Machine-learning estimates, not calculations

film of Nb₃Au(111) (Pm3̄n) on PdCu₃(100) (Pm3̄m) | ML-r2SCAN+rVV10 | work of interfacial separation 3.6 J/m²
film of PbTiO₃(100) (Pm3̄m) on LaAlO₃(0001) (R3̄c) | ML-r2SCAN+rVV10 | work of interfacial separation 1.2 J/m²